Machine-learning estimates, not calculations

According to ML-r2SCAN+rVV10, a film of trigonal Ni2In3 (01-11) on hexagonal Pd2Si (0001) has a work of separation of 2.39 J/m².